Estimated by a model fitted to DFT

Compound  Functional  Remark  Ideal work of separation [J/m2]
R-3m Bi(01-12) on Pnma BaCl2(100)  surrogate r2SCAN+rVV10  this method failed a lab check: work of separation  0.28
P6/mmm YB2(10-11) on P21/m TaSe3(10-2)  surrogate r2SCAN+rVV10  -  1.64
C2/c Cu6Sn5(100) on Pm-3n Mo3Ga(110)  surrogate r2SCAN+rVV10  -  3.97
orthorhombic Pd₂B(010) deposited on hexagonal vanadium aluminum carbide (0001)  surrogate r2SCAN+rVV10  -  4.1
orthorhombic nickel monosilicide (001) deposited on hexagonal LiPd(101̄0)  surrogate r2SCAN+rVV10  -  3.42
CrB-type nickel monoboride (110) deposited on wurtz-stannite Cu₂CdSiS₄(010)  surrogate r2SCAN+rVV10  this method failed a lab check: work of separation  1.28
monoclinic Nb₂Se(001) deposited on rhombohedral diyttrium carbide (101̄4)  surrogate r2SCAN+rVV10  -  1.72
Fm-3m PbS(100) on Pnma GaO2H(100)  surrogate r2SCAN+rVV10  -  0.33
hexagonal Ti₂AlC(0001) deposited on tetragonal praseodymium oxybromide (001)  surrogate r2SCAN+rVV10  this method failed a lab check: work of separation  1.02
cubic potassium chloride (100) deposited on hexagonal lithium phosphide (101̄0)  surrogate r2SCAN+rVV10  -  0.29
cubic SrMg(111) deposited on NaTl-type LiGa(100)  surrogate r2SCAN+rVV10  -  1.43
Fddd TiSi2(001) on P4/mmm TiAl(101)  surrogate r2SCAN+rVV10  -  3.9
monoclinic tantalum diantimonide (001) deposited on orthorhombic platinum tetrafluoride (110)  surrogate r2SCAN+rVV10  this method failed a lab check: work of separation  4.32
fcc aluminum(111) deposited on tetragonal niobium tetratelluride (110)  surrogate r2SCAN+rVV10  -  0.81
tetragonal hafnium oxide (001) deposited on half-Heusler lithium zinc nitride (100)  surrogate r2SCAN+rVV10  -  0.92
tetragonal Ti₅Si₄(001) deposited on cubic PtAl(110)  surrogate r2SCAN+rVV10  -  3.52
cubic SrTl(100) deposited on cubic tantalum carbide (100)  surrogate r2SCAN+rVV10  -  1.45
tetragonal copper dialuminide (101) deposited on hexagonal beryllium(101̄0)  surrogate r2SCAN+rVV10  -  2.64
cubic iridium(111) deposited on hexagonal thulium(0001)  surrogate r2SCAN+rVV10  -  5.15
orthorhombic calcium chloride (010) deposited on L-Mg₂NF(001)  surrogate r2SCAN+rVV10  -  0.47
Al₂SiO₅(001)/palladium(111) interface  surrogate r2SCAN+rVV10  this method failed a lab check: a work of adhesion's change between two substrates  1.02
O-terminated PtCoO₂(0001)/cerium(001) interface  surrogate r2SCAN+rVV10  this method has passed no lab check, and failed one on pairs that react  5.24
I4/mcm CuAl2(110) on P63/mmc V2AlC(0001)  surrogate r2SCAN+rVV10  -  4.51
tetragonal copper zinc germanium sulfide (110) deposited on tetragonal zinc germanium phosphide (110)  surrogate r2SCAN+rVV10  -  0.88
C15 MgCu₂(100) deposited on cubic iridium(100)  surrogate r2SCAN+rVV10  -  4.49
polar orthorhombic hafnia-type hafnium oxide (110)/copper(111) interface  surrogate r2SCAN+rVV10  this method failed a lab check: a work of adhesion's change between two substrates  1.36
hexagonal magnesium(101̄0) deposited on orthorhombic barium iodide (001)  surrogate r2SCAN+rVV10  this method failed a lab check: work of separation  0.35
tetragonal tungsten trioxide (001) deposited on half-Heusler ZrCoBi(100)  surrogate r2SCAN+rVV10  -  1.48
monoclinic niobium ditelluride (101̄) deposited on hexagonal LiPd(101̄1)  surrogate r2SCAN+rVV10  -  1.17
Pnma TiSi(001) on Pmmn Cu3Sn(021)  surrogate r2SCAN+rVV10  -  2.19
A15 Nb₃Te(110) deposited on cubic lanthanum hafnate (110)  surrogate r2SCAN+rVV10  this method failed a lab check: work of separation  1.44
Pm-3m Pd3Sn(111) on I41/amd YSi2(001)  surrogate r2SCAN+rVV10  -  2.71